Neither calculated nor measured, every value below is a machine-learned model's estimate of what the named method would find. Some random noise has been added.

In ML-r2SCAN+rVV10, the work of adhesion (energy per area to part the interface into relaxed surfaces, leaving the impurity where the energy is lower) associated with Tl(0001) on Al-ended AlB2(0001) (aluminium diboride structure) with F at a dose of 8.6e14 cm^-2 where the two meet (remark: this method has passed no lab check, and failed one on pairs that react) is 0.5 J/m².
With the ML-r2SCAN+rVV10 functional, the relaxed work of separation (cost per unit area of detaching the film, with the impurity on the more favourable face) for SiC(110) (zinc blende structure) coated with Cd(0001), with S at a dose of 3.1e14 cm^-2 at the boundary (remark: this method failed its lab check) works out to 1.3 J/m².
The ML-r2SCAN prediction for the relaxed interfacial work of separation of the Sc(0001)/TiSi-ended Mn5Si3-type Ti5Si3(0001) junction incorporating Al at 13.9 atoms per nm² (remark: not checked against measurements) is about 2.4 J/m2.
For reference, the ML-r2SCAN work of separation (relaxed separated slabs minus the joined interface, per unit area, with the impurity on its preferred side) for W(110) on B-ended aluminium diboride-type HfB2(0001) with 0.92 ML of B where the two meet (remark: not checked against measurements) is 3.3 J/m².
In the case of a defect pair in SrTiO3 (I4/mcm) with the Mo-on-Ti substitution next to an interstitial vanadium atom, the pair binding energy (neutral charge states, negative if unbound) from ML-HSE06 is about 2.91 eV.
In the case of the first-neighbour pair formed by Si occupying one Ge site and substitutional Y on the Ge site in Ge (Fd-3m), the neutral complex binding energy from ML-HSE06 is 0.21 eV.
According to ML-r2SCAN, the segregation energy (dopant energy at the best interface site minus that inside the semiconductor) for substitutional Bi on the Si site at an interface site in the Pd2B (relaxed from COD 1511294)/Si(001) stack (remark: an idealized interface) equals -1.02 eV.
The predicted defect-pair binding energy (all species neutral, positive for attraction) for one F atom in place of a host As atom directly beside a single P atom replacing Ga in zinc-blende GaAs, using ML-HSE06, is 1.8 eV.
ML-HSE06 neutral-state binding energy for the O_i defect with the Ge monovacancy as its nearest neighbour in SiGe: 1.9 eV.
Note on Si-ended X1 oxyorthosilicate-type La2SiO5(010) covered first with O at a coverage of 1/2 ML and then with Ru(0001) (remark: this method failed a lab check: a work of adhesion's change between two substrates): relaxed interfacial work of separation with ML-r2SCAN+rVV10 is about 0.8 J/m².
In this work, the relaxed work of separation (impurity left on the energetically preferred surface) for an interface holding Cl at an areal density of 3.1 nm^-2 between Sn(100) and AlF3(01-12) (rhombohedral trifluoride structure) (remark: not checked against measurements) at the ML-r2SCAN level is 0.45 J/m2.
For a complex of a single As atom replacing O and the Hf_i defect at nearest-neighbour separation in HfZrO4 (Pc), we find the ML-HSE06 defect-pair binding energy (all species neutral, positive for attraction) to be 3.89 eV.
ML-r2SCAN puts the interfacial dopant segregation energy for P on a host lattice site sitting between the amorphous Ba0.8La0.2O1.1 film and the Si(001) surface (remark: an idealized interface; a learned potential made the glass) at -0.6 eV.
For Pb(111) bonded to MoSi2(001) (molybdenum disilicide structure) with 2.9e14 N atoms per square centimetre in between (remark: not checked against measurements), the relaxed separation work (lower of the values for leaving the impurity on the film or on the substrate) at the ML-r2SCAN level of theory is 0.7 J/m2.
What does ML-r2SCAN give for the segregation energy (final minus initial energy as the dopant leaves the semiconductor interior for the best interface site) of Al at a site normally held by Ge placed at the LaSi-on-Ge(001) interface (remark: an idealized interface)? about -0.3 eV.
